Rough figures, taken from calculations and perturbed at random.

The approximate r2SCAN meta-GGA functional places the transition level above valence band (+7/+5) for S on O's site next to interstitial H in monoclinic HfO2 (P21/c) (remark: S_O–H_i(+7) is lower with its parts further apart; S_O–H_i(+7) may not be converged; S_O–H_i(+5) may not be converged; a level of S_O–H_i may be missing) at 0.5 eV.
In the case of La(Hf)–S(O) in baddeleyite-type HfO2 (remark: the host may rearrange around La_Hf–S_O(+3); a level of La_Hf–S_O may be missing), the transition level above valence band (+3/+1) from approximate r2SCAN meta-GGA is 1.0 eV.
The transition level above valence band (-1/-3) that approximate PBE0 assigns to B(N)–Mg(B) in h-BN (remark: B_N–Mg_B(-3) has rearranged away from the named sites; B_N–Mg_B(-3) may not be converged) is about 5.24 eV.
Method: approximate HSE06 hybrid DFT; property: transition level above valence band (0/-2); structure: S(O)–v(Zn) in wurtzite OZn (remark: S_O–v_Zn can rearrange into a lower defect); value: about 2.1 eV.
In approximate HSE06 hybrid DFT, the transition level above valence band (+2/+1) associated with Ge(C)–O(C) in diamond (C) is 0.10 eV.
Question: For Ta(Hf)–N(i) in baddeleyite-type HfO2 (remark: Ta_Hf–N_i can rearrange into a lower defect), what is the transition level above valence band (+4/+3) in approximate PBE0? Answer: 1.43 eV.
Note on Be(In)–Zn(In) in zinc-blende InP (F-43m) (remark: the host may rearrange around Be_In–Zn_In(0)): transition level above valence band (0/-2) with approximate r2SCAN meta-GGA is 0.1 eV.
System: Al(Y)–v(O) in cubic O3Y2; functional: approximate r2SCAN meta-GGA; transition level above valence band (+2/+1): 2.9 eV.
If approximate r2SCAN meta-GGA is used for Cd on Ga's site next to a vacancy of Ga in wurtzite GaN (P63mc) (remark: Cd_Ga–v_Ga can rearrange into a lower defect), the resulting transition level above valence band (-2/-3) is about 1.55 eV.
The transition level above valence band (+2/0) obtained with approximate r2SCAN meta-GGA for B(Si)–B(Si) in 4H-CSi (remark: the host may rearrange around B_Si–B_Si(+2); at or just beyond a band edge in HSE06) is about -0.75 eV.
For P(Se)–P(Se) in 2H-Se2W (P6_3/mmc) (remark: P_Se–P_Se(0) has its parts in two layers; P_Se–P_Se(-1) has its parts in two layers), the approximate HSE06 hybrid DFT transition level above valence band (0/-1) is about 0.06 eV.
Density functional theory with approximate HSE06 hybrid DFT puts the transition level above valence band (+1/0) for Al on Si's site next to Mg on Si's site in alpha-quartz SiO2 (P3221) (remark: the host may rearrange around Al_Si–Mg_Si(+1); the host may rearrange around Al_Si–Mg_Si(0)) at 0.88 eV.
In the approximate HSE06 hybrid DFT description of F on O's site next to Sc on Zr's site in monoclinic ZrO2 (P21/c), the transition level above valence band (+1/0) is 0.3 eV.
This section concerns N on O's site next to interstitial H in cubic Y2O3 (Ia-3), whose transition level above valence band (0/-2) in approximate HSE06 hybrid DFT is 4.49 eV.
